A fitted model's guesses for real and hypothetical materials:

Compound	Space group	Case	Theory	Remark	Result
La₃YO₆	R3̄	H substituting for O (H_O)	ML-HSE06	further charges may be stable	(0/1+) charge transition level above the VBM 4.52 eV
film of PdRu on HfO₂	-	-	ML-r²SCAN	a learned potential made the glass; this method failed a lab check	effective workfunction Φ_eff 4.59 eV
Al₃Sn₂F₁₇	Ia3̄d	-	ML-r²SCAN	-	effective hole mass 13.5 mₑ
KSbS₃	Pnma	(101) surface plane, from the bulk band edges	ML-HSE06	-	E_vac − E_VBM 5.47 eV
TbHg(111) contact to Se(101̄0)	-	-	ML-r2SCAN+rVV10 with HSE06 band edges	this method failed a lab check; 4f levels left out	electron Schottky barrier 0.98 eV
Fd-3m ZrMo2(100) on Fm-3m Au(100), fit 2	-	-	ML-r2SCAN+rVV10	this method failed a lab check	work of separation (WoS) 4.03 J/m2
Zr(101̄0)/single-layer ZrS₂ contact	-	-	ML-r2SCAN+rVV10	-	W_ad (unrelaxed) 3.34 J/m2
amorphous Si₀.₈₈La₀.₀₈Ti₀.₀₄O₁.₄₂₅N₀.₃₅₆	-	-	an ML model of a learned potential	-	mass density ρ_m 2.79 g/cc
Mg₃AlAs₃	C2	(100) surface plane, from the bulk band edges	ML-HSE06	-	E_vac − E_VBM 4.99 eV
SiRu on amorphous ZrO2	-	-	ML-r²SCAN	a learned potential made the glass	W_sep (unrelaxed) 1.59 J/m2
SmBS₃	Pna2₁	-	ML-r²SCAN	-	static k value 13.6
Al₀.₅P₀.₅O₁.₂₂N₀.₅₂–GaN interface	-	-	ML-r2SCAN with hybrid band edges	a learned potential made the glass; this method failed a lab check	conduction band offset (Al₀.₅P₀.₅O₁.₂₂N₀.₅₂ relative to GaN) 3.46 eV
Nd2ZrAl2In9Ir3	Pm	(010) surface	ML-GGA-PBEsol	-	specific surface energy 1.12 J/m2
MnCo5Ga6	R3m	(0001) surface	ML-r²SCAN	-	work function 4.34 eV
Ti₄SiSnC₂	P6/mmm	-	ML-r²SCAN	-	formation energy from the elements -0.81 eV atom⁻¹
amorphous Si69Mo25Ti6 oxide	-	-	ML-r²SCAN	a learned potential made the glass	energy of formation per atom -2.75 eV atom⁻¹
K₂YbMgBi₂	P4̄m2	vacant Bi site (Va_Bi), growth conditions most conducive to defect formation	ML-r2SCAN+rVV10 with HSE06 band edges	further charges may be stable	formation energy for E_F in the middle of the band gap 1.45 eV
Mg₂GeSn₂O₈	C2/m	(100) surface plane	ML-r²SCAN	-	E_vac − E_VBM 6.51 eV
In0.5625Al0.1875Ga0.25As/In0.6875Ga0.3125P on InP(001)	-	-	ML-HSE06 + SOC	this method failed a lab check	conduction band offset ΔE_c (positive if lower in In₀.₅₆₂₅Al₀.₁₈₇₅Ga₀.₂₅As) 0.22 eV
V₂Ga₃	P1̄	-	ML-r²SCAN	-	estimated E_g 0.00 eV
Cd₂SeTe(001)/Pd₂Ga interface	-	-	ML-r2SCAN with HSE06 band edges	this method failed a lab check	electron Schottky barrier 0.11 eV
amorphous 59.4TiO₂-20La₂O₃-9Ta₂O₅-11.6GeO₂ (mol%)	-	-	ML-r2SCAN+rVV10	a learned potential made the glass	material density 5.50 g/cc
film of crystalline ScV on ZrO₂	-	-	ML-r²SCAN	a learned potential made the glass	W_sep (unrelaxed) 4.85 J/m2
Ni(111)–VN(110) (rock salt structure) interface	-	-	ML-r2SCAN+rVV10	this method failed a lab check	interfacial cleavage energy 3.78 J/m2
amorphous Hf49Zr31Nb20 oxide	-	-	ML-r2SCAN+rVV10	a learned potential made the glass	Young's modulus E 131 GPa
GdTaO₄(010) on rhombohedral Al₂O₃(011̄2)	-	-	ML-r2SCAN+rVV10	this method failed a lab check	work of separation (WoS) 2.03 J/m2
TlBSe₃	R32	-	ML-r²SCAN	-	static k value 21.2
amorphous Ge55Sb13As5S27	-	-	ML-r2SCAN+D3	a learned potential made the glass	estimated bandgap without tail states 1.22 eV
SiS₂(100)/HfSe₂(0001) interface	-	-	ML-r2SCAN+rVV10 with HSE06 band edges	-	valence band offset ΔE_v (positive if lower in HfSe₂) -1.05 eV
P-3m1 PtSe2(0001) on Pnma CaTiO3(001)	-	-	ML-r2SCAN+rVV10	this method failed a lab check	work of separation (WoS) 0.36 J/m2
F-terminated diamond(100)/Zr interface	-	-	ML-r2SCAN with HSE06 band edges	this method failed a lab check	electron Schottky barrier 0.56 eV
Cs₂TlCu₂F₇	I4/mmm	-	ML-r²SCAN	-	CBM effective mass 2.10 mₑ